A fitted model's guesses for materials that may not exist (not first-principles results)

Calculations on the V(Ag)^0 defect in Ag2Hg2S4SeSi (space group P1, no. 1) (Ag-rich limit) with ML-r²SCAN yield an E_form of 0.82 eV.
With ML-r²SCAN, we obtain for a neutral Ni vacancy in YNi2Rh (space group Cmce) (Ni-rich) an E_form of 1.09 eV.
Calculations on the V(Co)^0 defect in Co2Nb (space group P6/mmm, no. 191) (Co-rich limit) with ML-r²SCAN yield an E_form of 1.72 eV.
Calculations on the V(O)^0 defect in Ge3O9TiTl2 (space group P63/m, no. 176) (O-rich limit) with ML-HSE06 yield an E_form of 3.17 eV.
Calculations on the V(As)^0 defect in As4InLaMg3 (space group P3m1, no. 156) (As-rich limit) with ML-r²SCAN+rVV10 yield an E_form of 2.57 eV.
Calculations on the V(Cu)^0 defect in Cu4Pt5Zn (space group P4/mmm, no. 123) (Cu-rich limit) with ML-r²SCAN yield an E_form of 1.12 eV.
Calculations on a neutral Ir vacancy in BaP3H4Ir3Se6 (space group P4bm) (Ir-rich) with ML-r²SCAN yield an E_form of 2.14 eV.
Calculations on a neutral Cu vacancy in CuRuF5 (space group Imm2) (Cu-rich) with ML-r²SCAN yield an E_form of 0.89 eV.